Estimated by a model fitted to DFT

We ran ML-predicted HSE06 on the C_Si-Li_i pair in 4H-SiC and found that its binding energy for all-neutral constituents is 0.66 eV.